# Properties predicted by machine learning

Q: What does ML-r²SCAN+rVV10 give for the (Cd_Hg + Hg_Cd) defect complex in HgCdS2 [Pmn2_1, orthorhombic] (charge: 0)?
A: The energy cost of swapping two nearby atoms is 0.0 eV.

Task: estimate the ML-DFT (r2SCAN) result for the (B_Sb + Sb_B) defect complex in Fe6B2Sb [P4_2/mcm, tetragonal] (charge: 0).
Answer: energy cost of swapping two nearby atoms 2.9 eV

Task: estimate the ML-DFT (r2SCAN) result for the (Nb_Lu + Lu_Nb) defect complex in LuNbO4 [C2/c, monoclinic] (charge: 0).
Answer: energy cost of swapping two nearby atoms 2.4 eV

Task: estimate the ML-r²SCAN+rVV10 result for the (Ge_S + S_Ge) defect complex in GeS2 [Pbca, orthorhombic] (charge: 0).
Answer: energy cost of swapping two nearby atoms 3.2 eV

Q: What does ML-DFT (r2SCAN) give for the (Sc_Mg + Mg_Sc) defect complex in MgSc4Al6O16 [C2, monoclinic] (charge: 0)?
A: The energy cost of swapping two nearby atoms is 0.1 eV.

Q: What does ML-DFT (r2SCAN) give for one hafnium and one vanadium atom with their lattice sites swapped in VHfSi [Pnma, orthorhombic] (charge: 0)?
A: The energy cost of swapping two nearby atoms is 1.5 eV.

Q: What does ML-DFT (r2SCAN) give for the (La_Cr + Cr_La) defect complex in La6CrO12 [R-3, rhombohedral] (charge: 0)?
A: The energy cost of swapping two nearby atoms is 1.7 eV.

Task: estimate the ML-DFT (r2SCAN) result for the (Mn_Ru + Ru_Mn) defect complex in ZrMnBSbRu2 [R32, rhombohedral] (charge: 0).
Answer: energy cost of swapping two nearby atoms 0.6 eV

Q: What does ML-DFT (r2SCAN) give for the (Al_Ir + Ir_Al) defect complex in YIr2Al2N [I4/mmm, tetragonal] (charge: 0)?
A: The energy cost of swapping two nearby atoms is 2.8 eV.

Q: What does ML-DFT (r2SCAN) give for Sc and Ba on each other's sites in Ba3ScSn2O9 [P-3m1] (charge: 0)?
A: The energy cost of swapping two nearby atoms is 3.9 eV.

Task: estimate the ML-DFT (r2SCAN) result for the (Ta_K + K_Ta) defect complex in K3Ta7O19 [P6_3/m, hexagonal] (charge: 0).
Answer: energy cost of swapping two nearby atoms 4.8 eV

Q: What does ML-DFT (r2SCAN) give for the (Zn_Ag + Ag_Zn) defect complex in Cu4AgZn8 [I4/mmm, tetragonal] (charge: 0)?
A: The energy cost of swapping two nearby atoms is 0.2 eV.

Task: estimate the ML-DFT (r2SCAN) result for the (Ag_Sn + Sn_Ag) defect complex in Ca3AgSn7Pd6 [P6_3/mmc, hexagonal] (charge: 0).
Answer: energy cost of swapping two nearby atoms 0.3 eV

Q: What does ML-DFT (r2SCAN) give for one chromium and one vanadium atom with their lattice sites swapped in CrV4S8 [P6_3/mmc, hexagonal] (charge: 0)?
A: The energy cost of swapping two nearby atoms is 0.7 eV.

Q: What does ML-DFT (r2SCAN) give for the (Sc_Ge + Ge_Sc) defect complex in Sc4NiGe8 [Pmm2, orthorhombic] (charge: 0)?
A: The energy cost of swapping two nearby atoms is 2.2 eV.

Q: What does ML-r²SCAN+rVV10 give for the (S_Ge + Ge_S) defect complex in PdGeS3 [Pnnm, orthorhombic] (charge: 0)?
A: The energy cost of swapping two nearby atoms is 4.7 eV.